Approximate values from a learned model for real and hypothetical materials (not simulated directly):

With ML-r2SCAN, we obtain for Cu and Pa on each other's sites in BaCuPaS4 (space group P21/m) (charge: 0) an energy to exchange two nearby atoms of 2.46 eV.